To the reader: each result here is what a machine-learned model estimates the named functional would give, not a calculation or measurement. Some random noise has been added.

As for the Cu(111)/ZrO₂(101) (tetragonal zirconia type) boundary decorated with 6.6e14 O atoms per square centimetre (remark: not checked against measurements), the impurity-modified work of separation with estimated r²SCAN comes out at 1.2 J m⁻².
Checked the estimated r²SCAN+rVV10 relaxed interfacial work of separation for an interface holding 1/4 ML of B between Co(0001) and monoclinic tungsten trioxide-structured WO₃(001) (remark: this method failed a lab check: a work of adhesion's change between two substrates) and got 1.3 J m⁻².
System: Rh(111) on SiO₂(111) (α-cristobalite type) with an amount of F equivalent to 0.12 ML where the two meet (remark: not checked against measurements); functional: estimated r²SCAN; interfacial work of separation (both surfaces relaxed, impurity retained by the one that binds it more strongly): 0.5 J m⁻².
The predicted work of separation after relaxation for β-YF3-structured YF₃(010) coated with Nb(110), with 6.0 atoms/nm² of N at the boundary (remark: not checked against measurements), using estimated r²SCAN, is 0.8 J m⁻².
Entry for the interface between Nb(110) and rock salt-structured NaCl(110) containing F impurities at 1.4e15 cm⁻² (remark: not checked against measurements): estimated r²SCAN interfacial work of separation = 0.0 J m⁻².
For the Sb(0001)/monazite-structured LaPO₄(010) interface with S at a dose of 5.4e14 cm^-2 (remark: this method failed a lab check: a work of adhesion's change between two substrates), the estimated r²SCAN+rVV10 separation energy per unit area (after relaxation, impurity kept on the side that minimizes the energy) is 0.25 J m⁻².
Based on estimated r²SCAN+rVV10, the work of separation (relaxed, with the impurity staying on whichever surface gives the lower energy) for a film of Cu(001) on HfO₂(110) (polar orthorhombic hafnia type) with 2.7e14 Cl atoms per square centimetre at the interface (remark: this method failed a lab check: a work of adhesion's change between two substrates) is estimated at 0.6 J m⁻².
Density functional theory with estimated r²SCAN puts the work of separation (relaxed, with the impurity staying on whichever surface gives the lower energy) for ζ-Fe2N-structured V₂C(111) coated with Nb(110), with a sheet density of 6.7e14 H atoms per cm² at the boundary (remark: not checked against measurements) at 3.4 J m⁻².
Next is Pt(111) on scheelite-structured SrMoO₄(001) with Ti at a dose of 4.6e14 cm^-2 between them (remark: not checked against measurements), where estimated r²SCAN puts the work of separation after relaxation at 1.3 J m⁻².
Within the estimated r²SCAN approximation, the relaxed adhesion energy (work per area to split the interface, minimized over which surface keeps the impurity) for Al(111) on C49-structured HfSi₂(111) with 6.1 H atoms per square nanometre where the two meet (remark: not checked against measurements) takes the value 0.9 J m⁻².
Estimated r²SCAN separation energy per unit area (after relaxation, impurity kept on the side that minimizes the energy) for Ir(111)/fluorite-structured CeO₂(111) with Cl at a coverage of 0.38 ML between film and substrate (remark: not checked against measurements): 0.2 J m⁻².
Our estimated r²SCAN+rVV10 estimate of the film-substrate work of separation (including relaxation, with the impurity remaining on the surface where it is more stable) for an overlayer of Mo(110) on bixbyite-structured Sc₂O₃(110) with F at 2.9 atoms per nm² at the buried interface (remark: this method failed a lab check: a work of adhesion's change between two substrates) is 1.8 J m⁻².
With exchange and correlation described by estimated r²SCAN, the relaxed work of adhesion for Ir(111)/ilmenite-structured ZnTiO₃(0001) with 7.9e14 Mn atoms per square centimetre between film and substrate (remark: not checked against measurements) is 2.5 J m⁻².
This section concerns Al₂O₃(0001) (corundum type) coated with Sb(0001), with F at an areal density of 11.7 nm^-2 at the boundary (remark: not checked against measurements), whose relaxed adhesion energy (work per area to split the interface, minimized over which surface keeps the impurity) in estimated r²SCAN is 1.13 J m⁻².
At the estimated r²SCAN+rVV10 level, the work of separation for W(110) on ζ-Fe2N-structured V₂C(111) with 11.2 S atoms per square nanometre between them (remark: this method has passed no lab check, and failed one on pairs that react) is 2.1 J m⁻².
Here the film-substrate work of separation (including relaxation, with the impurity remaining on the surface where it is more stable) for CuAu(101) in contact with tugarinovite-structured MoO₂(-101) across an interface containing a sheet density of 3.7e14 B atoms per cm² (remark: not checked against measurements) is given by estimated r²SCAN as about 0.98 J m⁻².
If estimated r²SCAN is used for the Ru(0001)/andalusite-structured Al₂SiO₅(001) boundary decorated with B at a dose of 1.2e15 cm^-2 (remark: not checked against measurements), the resulting relaxed work of adhesion is 1.0 J m⁻².
The value we adopt for the estimated r²SCAN+rVV10 relaxed adhesion energy (work per area to split the interface, minimized over which surface keeps the impurity) of Pt-terminated delafossite-structured PtCoO₂(0001) coated with Pd(111), with N at 12.5 atoms per nm² at the boundary (remark: this method has passed no lab check, and failed one on pairs that react) is 1.06 J m⁻².
